compound & space group & system & functional & remark & result \\
\hline
trigonal CaMg$_{2}$Sb$_{2}$(0001) covered by hexagonal Ti$_{2}$GaC(0001) & - & - & ML-r²SCAN+rVV10 with HSE06 band edges & this method failed a lab check & electron barrier height 0.07 eV \\
Y(0001)/single-layer phosphorene junction & - & - & ML-r²SCAN+rVV10 with HSE06 band edges & this method failed a lab check & electron barrier height 0.70 eV \\
(Pa,Te)O$_{x}$-inserted amorphous SiO$_{2}$/HfO$_{2}$ (inserted cations: 75% Pa, 25% Te) & - & - & ML-r2SCAN meta-GGA & a learned potential made the glass; this method failed a lab check; the HfO2 is largely crystalline & V$_{th}$ shift -0.392 V \\
rhombohedral KNaAg$_{5}$P$_{3}$S$_{11}$ & R-3 & (10-11) facet & ML-r2SCAN meta-GGA & - & E$_{vac}$ − E$_{VBM}$ 4.95 eV \\
triclinic BiSc$_{3}$Ge$_{6}$Se$_{12}$ & P-1 & - & ML-r2SCAN meta-GGA & - & shear modulus 22.1 GPa \\
AgScF4 & Cmmm & - & ML-r2SCAN meta-GGA & - & conduction-band effective mass 0.68 mₑ \\
GaAs0.5625P0.4375/Al0.25Ga0.75As0.8125Sb0.1875 on Al0.875Ga0.125As(001) & - & - & ML-HSE06 with spin–orbit coupling & this method failed a lab check & band offset CBM(Al$_{0.25}$Ga$_{0.75}$As$_{0.8125}$Sb$_{0.1875}$) − CBM(GaAs$_{0.5625}$P$_{0.4375}$) -0.03 eV \\
trigonal SrBaZn$_{2}$O$_{2}$S$_{2}$ & P3m1 & - & ML-HSE06 hybrid DFT & - & predicted energy band gap 3.57 eV \\
triclinic YBi$_{2}$H$_{6}$Br$_{3}$O$_{6}$ & P1 & - & ML-HSE06 hybrid DFT & - & predicted energy band gap 4.12 eV \\
orthorhombic KAuO$_{2}$(010)/orthorhombic InGaN$_{2}$(100) [wurtzite (11-20)] stack & - & - & ML-r²SCAN+rVV10 with HSE06 band edges & - & band offset VBM(KAuO$_{2}$) − VBM(InGaN$_{2}$) -0.41 eV \\
a-GeTeS (atomic ratio Ge:Te:S = 47:18:35) & - & - & ML-r²SCAN with HSE06's shift & a learned potential made the glass; this method failed a lab check & predicted Tauc gap 0.69 eV \\
a-Ge$_{0.9}$Si$_{0.1}$O$_{1.1}$ on a single-layer WS$_{2}$ substrate & - & - & ML-r²SCAN with hybrid band edges & a learned potential made the glass; this method failed a lab check & ΔE$_{c}$ (barrier for electrons) 1.10 eV \\
junction between PbSnO$_{3}$ and Pb$_{0.5}$Sr$_{0.5}$TiO$_{3}$, coherently strained to (001)-oriented SrTiO$_{3}$ & - & - & an ML model of a dielectric-dependent hybrid with spin–orbit coupling & this method failed a lab check & band offset CBM(Sr$_{0.5}$Pb$_{0.5}$TiO$_{3}$) − CBM(PbSnO$_{3}$) -0.17 eV \\
distorted inverse spinel LiCuVO$_{4}$ & - & one copper and one lithium atom with their lattice sites swapped, charge: 0 & ML-r2SCAN meta-GGA & - & formation energy of a close antisite pair 0.24 eV \\
triclinic La$_{2}$V$_{2}$N$_{5}$ & P1 & - & ML-r2SCAN meta-GGA & - & shear modulus 65 GPa \\
In0.125Al0.875As/CdSe on Si(001) & - & - & ML-HSE06 with spin–orbit coupling & this method failed a lab check & band offset VBM(In$_{0.125}$Al$_{0.875}$As) − VBM(CdSe) 0.31 eV \\